Machine-learning estimates for possibly hypothetical materials (not simulated directly)

ML-r2SCAN+rVV10 with HSE06 band edges run on cadmium fluoride (111) covered by CuPd(110) finished: Schottky barrier Φn = 0.77 eV
ML-r2SCAN+rVV10 with HSE06 band edges run on disilicon dinitride oxide (010) covered by aluminum(111) finished: Schottky barrier Φn = 3.78 eV
ML-r2SCAN+rVV10 with HSE06 band edges run on diamond-structured carbon(110) covered by potassium(110) finished: Schottky barrier Φn = 3.64 eV
ML-r2SCAN+rVV10 with HSE06 band edges run on calcium titanate (100) covered by tungsten(110) finished: Schottky barrier Φn = 0.08 eV
ML-r2SCAN+rVV10 with HSE06 band edges run on Cu3Au(111) on LaAlO3(10−10) (rhombohedral perovskite structure) finished: Schottky barrier Φn = 2.04 eV
ML-r2SCAN+rVV10 with HSE06 band edges run on tetragonal zirconia-structured zirconia(001) covered by scandium trialuminide (111) finished: Schottky barrier Φn = 0.97 eV
ML-r2SCAN+rVV10 with HSE06 band edges run on Co(0001) on YAlO3(001) (orthorhombic perovskite structure) finished: Schottky barrier Φn = 3.40 eV
ML-r2SCAN+rVV10 with HSE06 band edges run on antimony trioxide (100) covered by bismuth(0001) finished: Schottky barrier Φn = 1.35 eV